Estimates for ideal, clean interfaces

We ran estimated r²SCAN+rVV10 on P4/mmm TaRu(110) on Cmcm ScGe(001) and found that its work of separation is 3.1 J/m². When the cubic ZnAl₂O₄(110)/monoclinic Pb₂O₃(100) interface is calculated with estimated r²SCAN+rVV10, the work of separation is 1.3 J/m². When I4/mcm Mo5Si3(101) on P63/mmc Zr(0001) is calculated with estimated r²SCAN+rVV10, the work of separation is 4.4 J/m². When the cubic Ir(100)/tetragonal AgTaF₆(001) interface is calculated with estimated r²SCAN+rVV10 (remark: this method failed a lab check: work of separation), the work of separation is 1.1 J/m². When the orthorhombic TiSi(210)/fcc Ac(111) interface is calculated with estimated r²SCAN+rVV10, the work of separation is 2.1 J/m². When the Al-terminated LiAlO₂(101)–K(110) interface is calculated with estimated r²SCAN+rVV10 (remark: this method failed a lab check: a work of adhesion's change between two substrates), the work of separation is 0.9 J/m². When the rhombohedral PdCoO₂(0001)/cubic NaCl(100) interface is calculated with estimated r²SCAN+rVV10 (remark: this method failed a lab check: work of separation), the work of separation is 1 J/m². We ran estimated r²SCAN+rVV10 on Fm-3m LaSb(100) on Fd-3m Gd2Ti2O7(100) (remark: this method failed a lab check: work of separation) and found that its work of separation is 1 J/m². When the trigonal Ti₆O(0001)/cubic ZrB₁₂(111) interface is calculated with estimated r²SCAN+rVV10, the work of separation is 8.5 J/m². We ran estimated r²SCAN+rVV10 on the hexagonal Zr(0001)/cubic Si(100) interface (remark: this method failed a lab check: work of separation) and found that its work of separation is 3.6 J/m². We ran estimated r²SCAN+rVV10 on the polar orthorhombic hafnia-type ZrO₂(210)–Pb(111) interface (remark: this method failed a lab check: a work of adhesion's change between two substrates) and found that its work of separation is 0.6 J/m². When the orthorhombic Ag₃PS₄(010)/hexagonal ZnS(101̄0) interface is calculated with estimated r²SCAN+rVV10, the work of separation is 0.5 J/m². We ran estimated r²SCAN+rVV10 on Fd-3m MgCu2(111) on P63/mmc MoS2(0001) (remark: this method failed a lab check: work of separation) and found that its work of separation is 1 J/m². When the tetragonal SnO₂(110)/orthorhombic Ca₃SiO(001) interface is calculated with estimated r²SCAN+rVV10, the work of separation is 2.2 J/m². When the fcc Ni(111)/rhombohedral RbLaS₂(101̄4) interface is calculated with estimated r²SCAN+rVV10 (remark: this method failed a lab check: work of separation), the work of separation is 1.3 J/m². When Fm-3m Co2FeAl(100) on C2/m CoGe(001) is calculated with estimated r²SCAN+rVV10, the work of separation is 4 J/m². When the trigonal TiS₂(0001)/orthorhombic Pb₃O₄(110) interface is calculated with estimated r²SCAN+rVV10, the work of separation is 0.3 J/m². We ran estimated r²SCAN+rVV10 on the cubic Fe(110)/hexagonal InN(112̄0) interface (remark: this method failed a lab check: work of separation) and found that its work of separation is 3.2 J/m². We ran estimated r²SCAN+rVV10 on the hexagonal Pd₂Si(112̄1)/trigonal BaMg₂Bi₂(0001) interface (remark: this method failed a lab check: work of separation) and found that its work of separation is 1.4 J/m². When I4/mcm TiSb2(101) on P4/mmm TiAl(110) is calculated with estimated r²SCAN+rVV10, the work of separation is 2.3 J/m². We ran estimated r²SCAN+rVV10 on Pmn21 Cu2CdGeS4(010) on C2/c MgGeO3(11-1) and found that its work of separation is 0.7 J/m². When the ZnTiO₃(0001)–Os(0001) interface is calculated with estimated r²SCAN+rVV10 (remark: this method failed a lab check: a work of adhesion's change between two substrates), the work of separation is 1.3 J/m². When the bcc Mo(100)/1T'-MoTe₂(001) interface is calculated with estimated r²SCAN+rVV10, the work of separation is 2.1 J/m². We ran estimated r²SCAN+rVV10 on the anti-ThCr2Si2-type La₂BiO₂(101)/tetragonal Ta₂Si(101) interface and found that its work of separation is 1.9 J/m².